Estimates, from a fitted model

# ML-estimated formation enthalpy per atom [eV per atom]
yttrium oxyiodide (R-3m) = -3.0
HfNi5 = -0.38
SmTa5 = 0.06
Cs2GeIrBr8 = -1.1
Zn3Co2(SiO4)3 = -2.3
NaHgBr3(H2O)2 = -1.0
SnAu2 = -0.12
CeTl3Cr4O12 = -2.1